Output of a DFT surrogate for materials that may not exist:

compound; symmetry; functional; E_surf [J/m2]
InAu2IrZr2 (1 0 0) surface; #38; ML-DFT (LDA); 1.53